| Compound | Symmetry | System | Method | Remark | Result |
|---|---|---|---|---|---|
| GaBO3 | P6_3/mmc, #194 | O vacancy | ML-r2SCAN with HSE06 band edges | further charges may be stable | charge-state transition level (+/0) referenced to the VBM 3.18 eV |
| Hf(0001) on Sn-ended SrSnO3(010) (orthorhombic perovskite structure) | - | - | ML-r2SCAN+rVV10 with HSE06 band edges | - | Schottky barrier height for electrons 0.08 eV |
| Ba2LiUTe3S2 | P-1, #2 | - | ML-r2SCAN+rVV10 | - | shear modulus μ 17.9 GPa |
| AuP2 | Cmce, #64 | - | ML-rev-vdW-DF2 | - | formation enthalpy 0.01 eV/atom |
| interface of Si0.34375Ge0.65625 with In0.25Ga0.75As, strained to Si0.34375Ge0.65625 (001) | - | - | ML-HSE06 + spin-orbit coupling | this method failed a lab check | VBO (Si0.34375Ge0.65625 − In0.25Ga0.75As) 0.11 eV |
| Na2Ti3O7 | P21/m | (001) surface | ML-r²SCAN | - | ionization potential 5.93 eV |
| interface of Si0.5625Ge0.40625Sn0.03125 with Ga, strained to Si (001) | - | - | ML-HSE06 + spin-orbit coupling | this method failed a lab check | CBO (Ga − Si0.5625Ge0.40625Sn0.03125) 0.22 eV |
| a-SiCaON (23.6 at.% Si, 20.9 at.% Ca, 30.5 at.% O and 25 at.% N) | - | - | ML-r2SCAN+rVV10 | a learned potential made the glass | formation energy -2.33 eV/atom |
| Tl2SnSe3 | C2/c | (11-1) surface, from the bulk band edges | ML-r2SCAN+rVV10 | - | ionization potential 4.90 eV |
| Sc6RhO12 | R-3, #148 | - | ML-GW (G₀W₀@r2SCAN) | - | estimated band gap Eg 1.48 eV |
| Sr3Sn2O7 | Cmc21 | (100) surface | ML-r²SCAN | - | ionization potential 4.46 eV |
| amorphous Fe66Al34 oxide | - | - | ML-r2SCAN+rVV10 | a learned potential made the glass | ρ 4.47 g/cc |